# Neural-network predictions for materials that may not exist (not simulated directly)

* KTl5O8 [C2/m]: ML-r²SCAN density-of-states mass md* for holes 7 mₑ
* Ge2Se3 [No. 148]: ML-HSE06 density-of-states mass md* for holes 2.0 mₑ
* Cs3Zn2TaO6 [No. 164]: ML-r²SCAN density-of-states mass md* for holes 5 mₑ
* LiBCoWO6 [No. 4]: ML-r2SCAN+U density-of-states mass md* for holes 12 mₑ
* Ba3SrO4 [No. 38]: ML-r²SCAN density-of-states mass md* for holes 3.0 mₑ
* NaSr2V3In2O14 [No. 26]: ML-r²SCAN density-of-states mass md* for holes 10 mₑ
* Cs2Tl4O7 [No. 22]: ML-r²SCAN density-of-states mass md* for holes 7 mₑ
* Si2O3Cl2 [No. 122]: ML-r2SCAN+rVV10 density-of-states mass md* for holes 14 mₑ
* Ag4U3Mo3O20 [No. 1]: ML-r²SCAN density-of-states mass md* for holes 11 mₑ
* K4MnBr6 [No. 167]: ML-r2SCAN+U+rVV10 density-of-states mass md* for holes 7 mₑ
* Nb3Zn2SbHO10F3 [No. 2]: ML-r²SCAN density-of-states mass md* for holes 8 mₑ
* KSrAsO4 [No. 4]: ML-r²SCAN density-of-states mass md* for holes 11 mₑ
* PtBrCl [No. 14]: ML-r2SCAN+rVV10 density-of-states mass md* for holes 4 mₑ
* Rb2CuLiO4 [No. 38]: ML-r²SCAN density-of-states mass md* for holes 9 mₑ
* Ba2SrCa2B2P4O18 [No. 1]: ML-r2SCAN+U density-of-states mass md* for holes 13 mₑ
* Dy2OS2 [No. 62]: ML-r²SCAN density-of-states mass md* for holes 1.3 mₑ
* Na2Pb(OH)6 [No. 148]: ML-r²SCAN density-of-states mass md* for holes 15 mₑ
* manganese(II) tetraborate [No. 31]: ML-r²SCAN density-of-states mass md* for holes 15 mₑ
* Ni10Si3O16 [No. 166]: ML-r2SCAN+U density-of-states mass md* for holes 5 mₑ
* Rb2Ca2Hf2GeF18 [No. 15]: ML-r²SCAN density-of-states mass md* for holes 21 mₑ
* Lu2V2O7 [No. 2]: ML-r²SCAN density-of-states mass md* for holes 6 mₑ
* C2H6SrO6 [No. 14]: ML-r2SCAN+rVV10 density-of-states mass md* for holes 11 mₑ
* Ba6Nd4Cu3B6Pd4O28 [No. 1]: ML-r²SCAN density-of-states mass md* for holes 8 mₑ
* La4Ni2ThTe8 [No. 82]: ML-r2SCAN+rVV10 density-of-states mass md* for holes 3.5 mₑ
* Na3Sr2Cl7 [No. 139]: ML-r²SCAN density-of-states mass md* for holes 6 mₑ
* NaDyO2 [R-3m]: ML-r²SCAN density-of-states mass md* for holes 8 mₑ
* Zr3Ti2SnO12 [No. 65]: ML-r²SCAN density-of-states mass md* for holes 1.8 mₑ
* Ba11CdTe4O24 [No. 88]: ML-r2SCAN+rVV10 density-of-states mass md* for holes 8 mₑ
* MgB7AsP10 [No. 156]: ML-r²SCAN density-of-states mass md* for holes 1.2 mₑ
* MgPdO3 [No. 160]: ML-r2SCAN+rVV10 density-of-states mass md* for holes 6 mₑ
* RbGeH2 [No. 5]: ML-r2SCAN+rVV10 density-of-states mass md* for holes 2.0 mₑ
* CsAs4O6Br [No. 191]: ML-r2SCAN+rVV10 density-of-states mass md* for holes 3.1 mₑ